README: all listed values are machine-learned estimates of what the stated method would give and should not be cited as calculations or measurements. Some random noise has been added.

Going by surrogate HSE06, the defect-defect binding energy for the nearest-neighbour pair of Cu occupying one In site and interstitial vanadium in InGaAs2 (remark: all defects neutral) should be about 1.8 eV.
The binding energy that surrogate HSE06 assigns to Mg occupying one Ga site and an extra Pt atom between lattice sites side by side in wurtzite GaN (remark: all defects neutral) is about 2.68 eV.
Density functional theory with surrogate HSE06 puts the binding energy (separated minus paired, all defects neutral) for Sb on the N sublattice as a nearest neighbour of a vacancy left by a missing N atom in AlN (P63mc) at 1.37 eV.
The relaxed separation work (lower of the values for leaving the impurity on the film or on the substrate) for Os(0001) deposited over O at 10.5 atoms per nm² on Ni2Si(210) (Co2Si structure) (remark: not checked against measurements), according to surrogate r2SCAN, is 1.0 J/m2.
Checked the surrogate HSE06 interstitial trapping energy for a vacant site bordered by two Ga in substitutional positions in Ge after capturing an extra Zr atom between lattice sites (remark: all defects neutral) and got about 2.7 eV.
Modelling the Sn(100)-on-molybdenum disilicide-type WSi2(001) interface carrying B impurities at 1.3e15 cm⁻² (remark: not checked against measurements) with surrogate r2SCAN, one finds that the relaxed work of separation is 0.53 J/m2.
Surrogate r2SCAN | a layer of Ag(111) on a substrate of W2C(111) (ζ-Fe2N structure) with 7.1 atoms/nm² of O sandwiched between them (remark: not checked against measurements) | relaxed work of separation (cost per unit area of detaching the film, with the impurity on the more favourable face) | 0.3 J/m2
